ML estimates for materials that may not exist (not simulated directly)

Cu3Ag3As2O8(20-21) surface in P3 | ML-r²SCAN | vacuum work function: 5.3 eV
intermetallic Pd6InAl5(210) surface in Fd-3m | ML-r²SCAN | vacuum work function: 4.5 eV